At the ML-r2SCAN+rVV10 level, the (210) surface plane of Bi$_{2}$NaKSb$_{2}$ (space group Fd$\bar{3}$m) shows a WF of 3.56 eV.

According to ML-r2SCAN+rVV10, TbNaCl$_{4}$ (space group P$\bar{1}$) has a bulk elastic modulus of 26.6 GPa.

At the ML-r2SCAN meta-GGA level, GaRbNa$_{2}$F$_{6}$ (space group R3) shows a hole effective mass m$_{p}$* of 38 m_0.

According to ML-r2SCAN meta-GGA, Al$_{9}$Co$_{2}$Ce (space group I4$_{1}$/amd) has a Drude plasma energy ħΩ_p of 2.08 eV.

According to ML-r2SCAN+rVV10, Zn(0001) bonded to PdSi(011) (MnP structure) (remark: this method failed a lab check) has an interface separation energy of 1.65 J m⁻².

At the ML-r2SCAN meta-GGA level, NaIrO2 (space group R-3m) (remark: without LO-TO splitting) shows a maximum zone-center phonon frequency (no LO-TO splitting) of 563 cm⁻¹.

At the ML-r2SCAN+rVV10 with HSE06 band edges level, P-6m2 MoC(10-10) on P63/mmc MgMoN2(10-12) (remark: this method failed a lab check) shows an electron injection barrier of 1.04 eV.

At the ML-HSE06 hybrid DFT level, amorphous Sb27Te65Se8 (remark: a learned potential made the glass) shows a predicted bandgap without tail states of 1.15 eV.

According to ML-r2SCAN meta-GGA, the (B_Si + Si_B) defect complex in Ge$_{2}$Rh$_{5}$SiB$_{2}$ (space group P4/mbm) (charge: 0) has an antisite pair formation energy (nearby sites) of 1.63 eV.

At the ML-r2SCAN+rVV10 with HSE06 band edges level, LaTaO$_{4}$(100) with a Cu$_{3}$TaSe$_{4}$(100) overlayer shows a valence-band offset (film minus the substrate) of 1.95 eV.

According to ML-r2SCAN meta-GGA, the (107) surface plane of Ni$_{7}$Si$_{2}$Sb (space group I4/mmm) has a WF of 4.77 eV.

At the ML-HSE06+SOC level, the interface of In$_{x}$Al$_{1-x}$P (x = 0.6875) with In$_{x}$Ga$_{1-x}$As (x = 0.8125), pseudomorphic on AlAs$_{0.375}$Sb$_{0.625}$(001) (remark: this method failed a lab check) shows a valence-band offset (first layer minus the second layer) of -0.41 eV.

At the ML-r2SCAN+U level, Ni$_{2}$TlSbO$_{6}$ (space group R3) (for T = 300 K) shows a lattice thermal conductivity κ$_{pure}$ of isotopically pure material of 8.5 W m-1 K-1.

At the ML-r2SCAN meta-GGA level, a single aluminum impurity atom in tantalum metal (space group Im$\bar{3}$m) shows a dissolution energy from the elemental solute of -0.41 eV.

According to ML-HSE06 hybrid DFT, Ti$_{2}$Sm$_{2}$Si$_{2}$O$_{11}$ (space group Amm2) has a static dielectric constant κ of 16.1.

According to ML-r2SCAN+rVV10, RuAl(110)/InP(100) (remark: this method failed a lab check) has a work of separation per unit area of 2.85 J m⁻².

At the ML-r2SCAN+rVV10 with HSE06 band edges level, trigonal Si$_{3}$N$_{4}$(10$\bar{1}$0) with a PbSe(110) overlayer shows a valence-band offset (film minus the substrate) of 1.62 eV.

At the ML-HSE06 hybrid DFT level, PdMn$_{2}$S$_{6}$ (space group C2/m) shows an ε$_{inf}$ of 13.5.

At the ML-RPBE level, the (11$\bar{2}$0) surface plane of Zn$_{8}$VZr$_{3}$ (space group R3m) shows a RPBE adsorption energy of H of -0.71 eV.

At the ML-r2SCAN+rVV10 level, CdH$_{30}$C$_{24}$N$_{12}$O$_{12}$ (space group P$\bar{3}$1m) shows a predicted energy band gap of 3.29 eV.

According to ML-r2SCAN+U+rVV10, barium orthogermanate (space group P2$_{1}$/c) has a bulk elastic modulus of 78 GPa.

At the ML-r2SCAN meta-GGA level, Ac28Mn4Al3Te7Pt21 (space group P-6m2) shows a predicted energy band gap of 0.00 eV.

At the ML-r2SCAN+U level, VSc$_{2}$Na$_{7}$O$_{9}$ (space group P1) shows a hole effective mass m$_{p}$* of 8.7 m_0.

At the ML-r2SCAN+rVV10 level, HfS$_{2}$(0001)/KErTe$_{2}$(10$\bar{1}$4) (remark: this method failed a lab check) shows a work of separation per unit area of 0.29 J m⁻².

At the ML-DD-RSH-CAM level, a substitutional Al impurity at the Sn site ($\mathrm{Al_{Sn}}$) in tin(IV) sulfide (space group R$\bar{3}$m) (remark: further charges may be stable) shows a charge-state transition level (-1/0) referenced to the VBM of 0.85 eV.

According to ML-r2SCAN meta-GGA, SnPtCuS$_{4}$ (space group Imma) has a Drude plasma energy ħΩ_p of 2.39 eV.

At the ML-r2SCAN with hybrid band edges level, GaN covered by amorphous Ta$_{0.9}$Ga$_{0.1}$O$_{2.06}$N$_{0.23}$ (remark: a learned potential made the glass; this method failed a lab check) shows an electron tunneling barrier of 1.09 eV.

At the ML-r2SCAN meta-GGA level, a single zinc impurity atom in iron (space group Fm$\bar{3}$m) shows a dissolution energy from the elemental solute of 0.24 eV.

According to ML-r2SCAN meta-GGA, Li4Ca7Zn8CdP12 (space group P1) (at 300 K) has a lattice thermal conductivity κ$_{pure}$ of isotopically pure material of 2.51 W m-1 K-1.

At the ML-r2SCAN meta-GGA level, MgInAu4 (space group Pm) shows a predicted energy band gap of 0.00 eV.

At the ML-r2SCAN meta-GGA level, Co dissolved in Rh at 600 K shows an intergranular segregation free energy of -0.18 eV.

According to ML-r2SCAN+rVV10 with HSE06 band edges, tetragonal PbTiO$_{3}$(100) with a Sc$_{2}$C(0001) overlayer (remark: this method failed a lab check) has an electron injection barrier of 0.15 eV.